Surrogate-model predictions

At the estimated HSE06 level, the Se(Te)-K(i) associate in zinc telluride shows an E_b (neutral defects, energy released on pairing) of 0.09 eV.
At the ML-estimated HSE06 level, the Te(Si)-Co(i) associate in silicon shows an E_b ((Te(Si)-Co(i))⁺³ from Te(Si)⁺² + Co(i)⁺¹, energy released on pairing) of -0.83 eV.